Estimates from a network trained on simulations for possibly hypothetical materials:

crystal	functional	remark	hole barrier from the first layer into the second [eV]
β-Al$_{0.75}$In$_{0.25}$GaO$_{3}$–β-Al$_{1.25}$In$_{0.25}$Ga$_{0.5}$O$_{3}$ heterointerface on a (010) β-Ga$_{2}$O$_{3}$ substrate	an ML model of a dielectric-dependent hybrid+SOC	this method failed a lab check	0.15
PbTiO$_{3}$–Ba$_{0.5}$Pb$_{0.5}$HfO$_{3}$ heterointerface on a (001) SrTiO$_{3}$ substrate	an ML model of a dielectric-dependent hybrid+SOC	this method failed a lab check	0.50
BaGeO$_{3}$–AgNbO$_{3}$ heterointerface on a (001) BiInO$_{3}$ substrate	an ML model of a dielectric-dependent hybrid+SOC	this method failed a lab check	-0.44
β-Al0.25Ga1.75O3/β-Al0.75In0.5Ga0.75O3 on β-Al0.5In0.25Ga1.25O3(010)	an ML model of a dielectric-dependent hybrid+SOC	this method failed a lab check	0.00
Ba$_{0.5}$Ca$_{0.5}$TiO$_{3}$–AgTaO$_{3}$ heterointerface on a (001) KTa$_{0.5}$Sb$_{0.5}$O$_{3}$ substrate	an ML model of a dielectric-dependent hybrid+SOC	this method failed a lab check	-0.33
β-(Al$_{0.375}$Ga$_{0.625}$)$_{2}$O$_{3}$–β-(Al$_{0.75}$In$_{0.25}$)$_{2}$O$_{3}$ heterointerface on a (001) β-Ga$_{2}$O$_{3}$ substrate	an ML model of a dielectric-dependent hybrid+SOC	this method failed a lab check	0.21
PbSn0.5Ti0.5O3/AgNbO3 on LaScO3(001)	an ML model of a dielectric-dependent hybrid+SOC	this method failed a lab check	-0.06
β-(Al$_{0.25}$Ga$_{0.75}$)$_{2}$O$_{3}$–β-Al$_{1.25}$In$_{0.5}$Ga$_{0.25}$O$_{3}$ heterointerface on a (−201) β-Al$_{1.25}$In$_{0.25}$Ga$_{0.5}$O$_{3}$ substrate	an ML model of a dielectric-dependent hybrid+SOC	this method failed a lab check	-0.18
Sr$_{0.5}$Pb$_{0.5}$TiO$_{3}$–LaGa$_{0.25}$Sc$_{0.75}$O$_{3}$ heterointerface on a (001) BiInO$_{3}$ substrate	an ML model of a dielectric-dependent hybrid+SOC	this method failed a lab check	0.91
BaZr$_{0.25}$Ge$_{0.75}$O$_{3}$–Sr$_{0.5}$Ca$_{0.5}$Sn$_{0.25}$Ti$_{0.75}$O$_{3}$ heterointerface on a (001) CaZrO$_{3}$ substrate	an ML model of a dielectric-dependent hybrid+SOC	this method failed a lab check	0.06
β-(In$_{0.125}$Ga$_{0.875}$)$_{2}$O$_{3}$–β-(Al$_{0.625}$Ga$_{0.375}$)$_{2}$O$_{3}$ heterointerface on a (001) β-Ga$_{2}$O$_{3}$ substrate	an ML model of a dielectric-dependent hybrid+SOC	this method failed a lab check	0.19
La$_{0.5}$Y$_{0.5}$Al$_{0.25}$Sc$_{0.75}$O$_{3}$–LaScO$_{3}$ heterointerface on a (001) PrScO$_{3}$ substrate	an ML model of a dielectric-dependent hybrid+SOC	this method failed a lab check	0.01
PbSnO$_{3}$–BiGa$_{0.75}$In$_{0.25}$O$_{3}$ heterointerface on a (001) Ba$_{0.5}$Pb$_{0.5}$ZrO$_{3}$ substrate	an ML model of a dielectric-dependent hybrid+SOC	this method failed a lab check	-0.22
β-(In$_{0.125}$Ga$_{0.875}$)$_{2}$O$_{3}$–β-AlIn$_{0.5}$Ga$_{0.5}$O$_{3}$ heterointerface on a (010) β-Al$_{0.75}$In$_{0.25}$GaO$_{3}$ substrate	an ML model of a dielectric-dependent hybrid+SOC	this method failed a lab check	0.02
β-AlGaO3/β-Al1.5Ga0.5O3 on β-Ga2O3(010)	an ML model of a dielectric-dependent hybrid+SOC	this method failed a lab check	0.13
NaTaO$_{3}$–KNbO$_{3}$ heterointerface on a (001) NdScO$_{3}$ substrate	an ML model of a dielectric-dependent hybrid+SOC	this method failed a lab check	-0.20
Sr$_{0.5}$Pb$_{0.5}$TiO$_{3}$–Sr$_{0.5}$Pb$_{0.5}$Zr$_{0.5}$Ti$_{0.5}$O$_{3}$ heterointerface on a (001) LSAT substrate	an ML model of a dielectric-dependent hybrid+SOC	this method failed a lab check	0.14
SrHfO$_{3}$–Na$_{0.5}$Ag$_{0.5}$TaO$_{3}$ heterointerface on a (001) LaScO$_{3}$ substrate	an ML model of a dielectric-dependent hybrid+SOC	this method failed a lab check	-0.87
KNb$_{0.75}$Sb$_{0.25}$O$_{3}$–NaTa$_{0.5}$Sb$_{0.5}$O$_{3}$ heterointerface on a (001) CaZrO$_{3}$ substrate	an ML model of a dielectric-dependent hybrid+SOC	this method failed a lab check	0.35
BiAl0.5Sc0.5O3/NaSbO3 on BaSnO3(001)	an ML model of a dielectric-dependent hybrid+SOC	this method failed a lab check	0.92
β-(Al$_{0.375}$Ga$_{0.625}$)$_{2}$O$_{3}$–β-Al$_{0.25}$In$_{0.5}$Ga$_{1.25}$O$_{3}$ heterointerface on a (010) β-Al$_{0.25}$In$_{0.25}$Ga$_{1.5}$O$_{3}$ substrate	an ML model of a dielectric-dependent hybrid+SOC	this method failed a lab check	-0.09
Sr$_{0.5}$Ca$_{0.5}$SnO$_{3}$–K$_{0.5}$Na$_{0.5}$Ta$_{0.25}$Nb$_{0.75}$O$_{3}$ heterointerface on a (001) LaScO$_{3}$ substrate	an ML model of a dielectric-dependent hybrid+SOC	this method failed a lab check	-0.76
PbZrO$_{3}$–NaTa$_{0.25}$Nb$_{0.75}$O$_{3}$ heterointerface on a (001) K$_{0.5}$Ag$_{0.5}$NbO$_{3}$ substrate	an ML model of a dielectric-dependent hybrid+SOC	this method failed a lab check	0.82
CaZrO3/La0.5Y0.5Al0.75Lu0.25O3 on NaTaO3(001)	an ML model of a dielectric-dependent hybrid+SOC	this method failed a lab check	-0.57
β-Al0.75Ga1.25O3/β-Al1.5Ga0.5O3 on β-Al0.75In0.25GaO3(010)	an ML model of a dielectric-dependent hybrid+SOC	this method failed a lab check	0.16
BaHf$_{0.25}$Ge$_{0.75}$O$_{3}$–YGa$_{0.25}$Lu$_{0.75}$O$_{3}$ heterointerface on a (001) YGa$_{0.25}$Lu$_{0.75}$O$_{3}$ substrate	an ML model of a dielectric-dependent hybrid+SOC	this method failed a lab check	-0.50
β-(In$_{0.25}$Ga$_{0.75}$)$_{2}$O$_{3}$–β-Al$_{0.75}$In$_{0.25}$GaO$_{3}$ heterointerface on a (010) β-Al$_{1.25}$In$_{0.5}$Ga$_{0.25}$O$_{3}$ substrate	an ML model of a dielectric-dependent hybrid+SOC	this method failed a lab check	0.01
β-(In$_{0.25}$Ga$_{0.75}$)$_{2}$O$_{3}$–β-Al$_{0.25}$In$_{0.25}$Ga$_{1.5}$O$_{3}$ heterointerface on a (001) β-Ga$_{2}$O$_{3}$ substrate	an ML model of a dielectric-dependent hybrid+SOC	this method failed a lab check	0.10
NaTaO$_{3}$–SrZrO$_{3}$ heterointerface on a (001) SrTiO$_{3}$ substrate	an ML model of a dielectric-dependent hybrid+SOC	this method failed a lab check	0.12
PbZr$_{0.5}$Ti$_{0.5}$O$_{3}$–KTa$_{0.25}$Nb$_{0.75}$O$_{3}$ heterointerface on a (001) SrTiO$_{3}$ substrate	an ML model of a dielectric-dependent hybrid+SOC	this method failed a lab check	1.09
NaTaO$_{3}$–LaAl$_{0.25}$In$_{0.75}$O$_{3}$ heterointerface on a (001) KTaO$_{3}$ substrate	an ML model of a dielectric-dependent hybrid+SOC	this method failed a lab check	-0.30
Ba$_{0.5}$Sr$_{0.5}$Hf$_{0.25}$Sn$_{0.75}$O$_{3}$–Sr$_{0.5}$Pb$_{0.5}$TiO$_{3}$ heterointerface on a (001) PbSnO$_{3}$ substrate	an ML model of a dielectric-dependent hybrid+SOC	this method failed a lab check	-1.50